Approximate values from a learned model (not calculations)

Au(001) on CaSnO3(001) (orthorhombic perovskite structure) | ML-r²SCAN+rVV10 (remark: this method failed a lab check) | work of separation W_sep: 1.0 J/m²
interface between iron(110) and molybdenum disilicide-type tungsten disilicide (110) | ML-r²SCAN+rVV10 (remark: this method failed a lab check) | work of separation W_sep: 4.6 J/m²
interface between antimony(0001) and CuAl2-type ditantalum boride (101) | ML-r²SCAN+rVV10 (remark: this method failed a lab check) | work of separation W_sep: 2.3 J/m²
interface between potassium(110) and TiO2-ended cubic perovskite-type barium titanate (001) | ML-r²SCAN+rVV10 (remark: this method failed a lab check) | work of separation W_sep: 1.2 J/m²
Ir(111) on WSi2(110) (molybdenum disilicide structure) | ML-r²SCAN+rVV10 (remark: this method failed a lab check) | work of separation W_sep: 5.2 J/m²
Al(001) on Sc2O3(110) (bixbyite structure) | ML-r²SCAN+rVV10 (remark: this method failed a lab check) | work of separation W_sep: 1.1 J/m²
interface between lanthanum(111) and rhombohedral perovskite-type lanthanum aluminate (10−10) | ML-r²SCAN+rVV10 (remark: this method failed a lab check) | work of separation W_sep: 1.6 J/m²
interface between cadmium(0001) and calcite-type magnesium carbonate (10−14) | ML-r²SCAN+rVV10 (remark: this method failed a lab check) | work of separation W_sep: 0.3 J/m²
interface between potassium(110) and rock salt-type titanium carbide (001) | ML-r²SCAN+rVV10 (remark: this method failed a lab check) | work of separation W_sep: 0.8 J/m²
interface between tantalum(110) and α-MoB-type tungsten monoboride (110) | ML-r²SCAN+rVV10 (remark: this method failed a lab check) | work of separation W_sep: 4.9 J/m²
interface between hafnium(0001) and Zr-ended orthorhombic perovskite-type calcium zirconate (010) | ML-r²SCAN+rVV10 (remark: this method failed a lab check) | work of separation W_sep: 2.2 J/m²
interface between tin(100) and La-ended X1 oxyorthosilicate-type lanthanum oxyorthosilicate (010) | ML-r²SCAN+rVV10 (remark: this method failed a lab check) | work of separation W_sep: 0.6 J/m²
interface between nickel(111) and Ti-ended 312 MAX-type titanium aluminum carbide 312 (0001) | ML-r²SCAN+rVV10 (remark: this method failed a lab check) | work of separation W_sep: 5.3 J/m²
interface between zirconium(0001) and C-ended antiperovskite-type Ti3AlC(001) | ML-r²SCAN+rVV10 (remark: this method failed a lab check) | work of separation W_sep: 3.7 J/m²
Ag(111) on B-ended Mo2B(001) (CuAl2 structure) | ML-r²SCAN+rVV10 (remark: this method failed a lab check) | work of separation W_sep: 2.4 J/m²
Ag(001) on NbC(001) (rock salt structure) | ML-r²SCAN+rVV10 (remark: this method failed a lab check) | work of separation W_sep: 1.6 J/m²
Au(001) on LaInO3(001) (orthorhombic perovskite structure) | ML-r²SCAN+rVV10 (remark: this method failed a lab check) | work of separation W_sep: 1.1 J/m²
interface between CuZn(110) and rock salt-type barium oxide (001) | ML-r²SCAN+rVV10 (remark: this method failed a lab check) | work of separation W_sep: 0.8 J/m²
interface between vanadium(110) and calcium hexaboride-type lanthanum hexaboride (111) | ML-r²SCAN+rVV10 (remark: this method failed a lab check) | work of separation W_sep: 3.6 J/m²
interface between molybdenum(110) and rock salt-type lithium fluoride (110) | ML-r²SCAN+rVV10 (remark: this method failed a lab check) | work of separation W_sep: 0.7 J/m²
interface between indium(101) and β-YF3-type yttrium fluoride (111) | ML-r²SCAN+rVV10 (remark: this method failed a lab check) | work of separation W_sep: 0.4 J/m²
interface between thallium(0001) and fluorite-type strontium fluoride (111) | ML-r²SCAN+rVV10 (remark: this method failed a lab check) | work of separation W_sep: 0.3 J/m²
interface between niobium(110) and MoSi-ended A15-type trimolybdenum silicide (001) | ML-r²SCAN+rVV10 (remark: this method failed a lab check) | work of separation W_sep: 4.5 J/m²
interface between Cu3Au(111) and α-MoB-type tungsten monoboride (110) | ML-r²SCAN+rVV10 (remark: this method failed a lab check) | work of separation W_sep: 3.0 J/m²
interface between nickel(001) and wurtzite-type zinc oxide (10−10) | ML-r²SCAN+rVV10 (remark: this method failed a lab check) | work of separation W_sep: 2.1 J/m²
interface between ruthenium aluminide (110) and S-ended 211 MAX-type Ti2SC(0001) | ML-r²SCAN+rVV10 (remark: this method failed a lab check) | work of separation W_sep: 2.4 J/m²
Cu(111) on PbF2(111) (fluorite structure) | ML-r²SCAN+rVV10 (remark: this method failed a lab check) | work of separation W_sep: 0.6 J/m²
interface between sodium(110) and B-type pentoxide-type niobium pentoxide (111) | ML-r²SCAN+rVV10 (remark: this method failed a lab check) | work of separation W_sep: 1.2 J/m²
interface between silver(111) and pseudobrookite-type tantalum(V) nitride (011) | ML-r²SCAN+rVV10 (remark: this method failed a lab check) | work of separation W_sep: 1.0 J/m²
interface between copper(111) and spinel-type magnesium gallate (001) | ML-r²SCAN+rVV10 (remark: this method failed a lab check) | work of separation W_sep: 0.8 J/m²
interface between gallium(010) and Ta-ended ε-Fe2N-type ditantalum nitride (10−11) | ML-r²SCAN+rVV10 (remark: this method failed a lab check) | work of separation W_sep: 3.7 J/m²
CuPd(110) on CdF2(110) (fluorite structure) | ML-r²SCAN+rVV10 (remark: this method failed a lab check) | work of separation W_sep: 1.1 J/m²